Machine-learning estimates, not calculations

| compound | functional | remark | ideal work of separation [J m-2] |
|---|---|---|---|
| TaO₂(100) on a Tm₂O₂S(0001) substrate | ML-predicted r2SCAN+rVV10 | this method failed a lab check: work of separation | 1.6 |
| Fm-3m Ag(110) on P4/nmm BiOCl(001) | ML-predicted r2SCAN+rVV10 | this method failed a lab check: work of separation | 0.53 |
| ZnTe(110) on a RbSmSe₂(101̄4) substrate | ML-predicted r2SCAN+rVV10 | - | 0.36 |
| C2/m Ni3Sn4(001) on I4/mmm Ca4As2O(001) | ML-predicted r2SCAN+rVV10 | this method failed a lab check: work of separation | 1.01 |
| body-centered cubic W(100) on an As₂Te₃(001) substrate | ML-predicted r2SCAN+rVV10 | this method failed a lab check: work of separation | 3.69 |
| Zr₂InN(0001) on a RbLaS₂(0001) substrate | ML-predicted r2SCAN+rVV10 | this method failed a lab check: work of separation | 0.33 |
| I4/mmm Pa(110) on P63mc Ru7B3(0001) | ML-predicted r2SCAN+rVV10 | - | 6.08 |
| CaO(100) on a ZnF₂(100) substrate | ML-predicted r2SCAN+rVV10 | - | 0.58 |
| K₂SnCl₆(111) on a Sb₂TeSe₂(0001) substrate | ML-predicted r2SCAN+rVV10 | - | 0.25 |
| Cr₅B₃(112) on a CuTe(001) substrate | ML-predicted r2SCAN+rVV10 | - | 2.37 |
| Ta₂AlC(0001) on a Sn(101) substrate | ML-predicted r2SCAN+rVV10 | - | 3.38 |